| Crystal | Symmetry | Method | Average electron effective mass [m_0] |
|---|---|---|---|
| LaSbS₃ | Cc | ML-r2SCAN meta-GGA | 1.13 |
| Ga₃H₄CuN₃S | P2₁/c | ML-r²SCAN+rVV10 | 0.37 |
| TiAlLiO₄ | Imma | ML-r2SCAN meta-GGA | 1.31 |
| Sn₄CoMgSr₂O₁₂ | C2 | ML-r²SCAN+U | 0.36 |
| Ho₂PbS₄ | Pnma | ML-r2SCAN meta-GGA | 0.99 |
| Cr₂GaNaO₄ | I4̄2m | ML-r²SCAN+U | 0.64 |
| WSr₂O₄S | C2/c | ML-r2SCAN meta-GGA | 1.86 |
| PtLuF₆ | C2/c | ML-r2SCAN meta-GGA | 4.6 |
| HfF4 | P21/c | ML-r2SCAN meta-GGA | 2.16 |
| ZnCuAgSiPo₄ | I4̄ | ML-r²SCAN+rVV10 | 0.066 |
| Sr3Al2MoO9 | P-3m1 | ML-r2SCAN meta-GGA | 1.68 |
| C₁₁H₁₄ClSe₃O | P2₁ | ML-r²SCAN+rVV10 | 5.6 |
| YO₂H₂B | P2₁/m | ML-r²SCAN+rVV10 | 1.11 |
| IrZnV₃NbO₁₁ | Cm | ML-r²SCAN+U | 4.7 |
| InLaO₃ | Imma | ML-r²SCAN+U | 0.40 |
| KCdP3O9 | P21/c | ML-r2SCAN meta-GGA | 0.56 |